Estimates, from a fitted model

# ML-estimated Young modulus [GPa]; ML-estimated melting point [K]; ML-estimated formation enthalpy per atom [eV/atom]; ML-estimated incompressibility [GPa]; ML-estimated Debye temperature [K]
Li<sub>3</sub>SeBrO<sub>3</sub> = 44.4 867 -1.76 29.9 310
Tb<sub>4</sub>Ni<sub>3</sub>Co<sub>2</sub> = 77 1169 -0.32 83 230
InAs<sub>4</sub>IrPd<sub>3</sub> = 121 1177 -0.43 130 250
ScYbSi<sub>2</sub>O<sub>7</sub> = 200 2173 -3.51 157 560
Dy<sub>3</sub>VO<sub>7</sub> = 180 2049 -3.51 141 420
Er<sub>2</sub>Rh<sub>2</sub>C<sub>3</sub> = 165 1796 -0.55 162 340
CoB<sub>2</sub> = 343 1745 -0.19 255 800
CrRu<sub>2</sub>Sb = 241 1841 -0.14 197 340
GeSb<sub>2</sub>S<sub>4</sub> = 40.2 831 -0.31 26.6 220
Ta0.61Fe0.39 = 266 2097 -0.11 237 330
Ta5Si2.94Sb0.06 = 312 2788 -0.56 221 400
Dy<sub>2</sub>Mo<sub>3</sub>O<sub>12</sub> = 76 1452 -2.61 61 320
Ba<sub>0.98</sub>Sr<sub>0.02</sub>Ca<sub>4</sub>Co<sub>2</sub>N<sub>4</sub> = 87 1455 -0.80 69 350
Nd4ZrGeO10 = 163 2184 -3.49 135 420
Ag<sub>3</sub>Ge = 82 922 0.03 98 220